Estimates, from a fitted model

Columns: ML-estimated characteristic Debye temperature [K]; ML-estimated enthalpy of formation [eV atom⁻¹]
TlPd2RhSe5: 174 -0.39
Nb₀.₉₉Ti₀.₀₁: 269 -0.03
Ba₂YbAu₃: 135 -0.77
Nd₃ZrO₇: 446 -3.79
ScRhB: 434 -0.85
Cs₃Rb₅Pb₁₈: 97.9 -0.26
NdCdBi: 194 -0.71
MoTa₂Ti: 293 -0.11
SeSn4 [Ccce]: 179 -0.20
K2Ti2Sb2O: 194 -1.23
NaInSn: 176 -0.22
CeRh₂Sn₂: 240 -0.83
MnSb₂: 246 -0.13
Ag₀.₈Cd₀.₂: 202 -0.02
SrGe₂Ir₂: 282 -0.66
LuPbAu [P6₃mc]: 189 -0.65
Fe₂.₇Ni₀.₃P [I4̄]: 412 -0.35
Au0.2Pd0.88Ge: 259 -0.39
AsNiS₂: 295 -0.38
LaN₀.₉₃₀₆Cd₀.₀₀₉₄: 351 -1.58
TmAs₂Sb₂: 225 -0.58
EuAl1.1Ga2.9: 278 -0.48
La₀.₁₉Gd₀.₈₁H₃: 398 -0.61
NaLu(WO₄)₂ [C2/c]: 315 -2.66
La₃(Si₃Ru₄)₂: 379 -0.74
Al2Cr3N: 521 -0.40
SrNi₄Ge₁₂: 298 -0.24
AsNiAg [P6̄2m]: 227 -0.13
SbRhAu: 217 -0.26
Pd0.1Cu0.9: 327 -0.06
GeBr₃ [P6₃/mcm]: 110 -0.72
YSbSe: 266 -1.52